At the ML-r²SCAN+rVV10 level, Sn(100) on MgF2(100) (rutile structure) (remark: this method failed a lab check) shows a work of separation of 0.22 J/m^2.